Estimates, from a fitted model

Each compound, then its ML-estimated thermal conductivity λ [W/(m K)]
OsSrBa₂O₆ (space group Fm-3m) 1.85
CuSrSO 2.35
CuRbF₃ 2.03
InCdSiP₃ 5.7
SnGeSe₃ 1.18
CoPO 15.5
Al₅Sm₃O₁₂ 8.3
BAs0.05N0.95 86
MoGd₆O₁₂ 1.85
HgEuSiS₄ 1.05
Zr₅Ca₃ 18.9
Sr₃Se₄ 1.22
Fe₄Te₄Si 1.69
Zn₄Ti₂Pr₆Te₃O₂₆ 1.36
AlInAs2 8.0
Ir₂CdO₄ 9.5
ZnSnAs₀.₃₈P₁.₆₂ 3.56
BaLi2SnTe4 1.11
CrNiO₂ 43.8
IrGe₃ 9.0
CrAs₂ 6.4
Al0.53Ga0.47N (space group P63mc) 50
InSiS₃ 1.61
CdZr₄S₈ 2.02